SrTiO3/NaTaO3 heterostructure on a (001) SrHf0.25Ti0.75O3 substrate; an ML model of a dielectric-dependent hybrid + spin-orbit coupling (remark: this method failed a lab check); electron barrier from SrTiO3 into NaTaO3: 0.33 eV
Cu2GdO8Sr3 (R3), Gd–Sr antisite pair, charge: 0; ML-r2SCAN; energy required to interchange two atoms on nearby lattice sites: 0.28 eV
amorphous Al60Mg15Si14Hf11 oxide; ML-r2SCAN (remark: a learned potential made the glass); low-frequency dielectric constant: 9.1
Ta5Zn3C (P63/mcm), (11-20) surface; ML-r2SCAN; surface energy γ: 2.54 J m⁻²
Mo–W–Si metallic glass (51 at.% Mo, 19 at.% W and 30 at.% Si, ρ = 1.903 g/cm³); ML-r2SCAN (remark: a learned potential made the glass); low-frequency dielectric constant: 17.2
Al4Ge8Ti4Y3 (Pc); ML-r2SCAN; free-carrier plasma frequency: 2.19 eV
BaO3Pd (C2/c); ML-r2SCAN; hole effective mass: 4.3 m₀
AgGaSe3Zn(010) (Cm); ML-r2SCAN; ionisation energy: 5.76 eV
Ni (111)/Mo-ended MoB2 (0001); ML-r²SCAN+rVV10 (remark: this method failed a lab check); separation work: 5.13 J m⁻²
a-Sb–B–Te (32 at.% Sb, 8 at.% B and 60 at.% Te); ML-r²SCAN+rVV10 (remark: a learned potential made the glass); material density: 5.61 g/cc
BaMgNi (Pmma); ML-r2SCAN; ΔH_f: 0.02 eV per atom
a-K–C–H (29 at.% K, 50 at.% C and 21 at.% H, ρ = 2.412 g/cm³); ML-r²SCAN+rVV10 (remark: a learned potential made the glass); modulus of elasticity: 85 GPa
K2SnTe4Zn (Cc); ML-r²SCAN+rVV10; ΔH_f: -0.73 eV per atom
AuCZr2 (P4/nmm); ML-r2SCAN; estimated energy band gap: 0.00 eV
amorphous germanium silicon gallium oxide (Si/(Ge+Si+Ga) = 0.35, Ga/(Ge+Si+Ga) = 0.12); ML-r²SCAN+rVV10 (remark: a learned potential made the glass); material density: 3.22 g/cc
As4Co2P2RhRu3Sr3(110) (I-4m2); ML-r2SCAN; surface energy γ: 1.17 J m⁻²
Ga0.3125In0.6875Sb/Hg0.125Cd0.25Mg0.625Te heterostructure on a (001) In0.6875Ga0.3125Sb substrate; ML-HSE06 + spin-orbit coupling (remark: this method failed a lab check); electron barrier from In0.6875Ga0.3125Sb into Hg0.125Cd0.25Mg0.625Te: 0.82 eV
C2CuGe2Zr2(0001) (P-3m1); ML-r2SCAN; electron work function: 5.06 eV
F4MgSr(010) (Cmc2_1), from the bulk band edges; ML-HSE06; ionisation energy: 9.94 eV
Au2CoCrLuS7Y (Pmm2); ML-HSE06; estimated energy band gap: 1.25 eV
Ca–La–Zr metallic glass (51 at.% Ca, 26 at.% La and 23 at.% Zr); ML-r2SCAN (remark: a learned potential made the glass); per-atom formation energy: 0.17 eV per atom
a-Si–Sb–Te–Se (7 at.% Si, 26 at.% Sb, 17 at.% Te and 50 at.% Se); an ML model of a learned potential; mass density ρ_m: 4.89 g/cc
Au2Sc2Sn (R-3m); ML-r2SCAN; free-carrier plasma frequency: 3.29 eV
monoclinic Bi2Se3O10 (11-1) deposited on monoclinic YNbO4 (010); ML-r²SCAN+rVV10 with HSE06 band edges; hole barrier from Bi2Se3O10 into YNbO4: 0.31 eV